Estimated by a model fitted to DFT

crystal & case & functional & migration barrier [eV] \\
\hline
monoclinic zirconia & chromium hopping between interstitial positions, 2+ charge state & surrogate r²SCAN & 2.72 \\